According to ML-DFT (r2SCAN), ZrMnNi in Imma has a free-carrier plasma energy without interband screening of 3.44 eV.